# Estimates from a network trained on simulations for materials that may not exist (not calculations)

ML-DFT (r2SCAN) run on AgCo in contact with ZrO2 (remark: a learned potential made the glass; this method failed a lab check) finished: effective work function = 4.07 eV